# Predictions of a model fitted to DFT for possibly hypothetical materials (not simulated directly)

Q: What does ML-HSE06 give for a (111)-oriented surface of beryllium indium sulfide BeIn2S4 in #227 (from the bulk band edges)?
A: The ionization potential is 6.78 eV.

Q: What does ML-r²SCAN give for a-Hf0.58Zn0.42O1.58 (remark: a learned potential made the glass)?
A: The dielectric constant κ (static) is 17.6.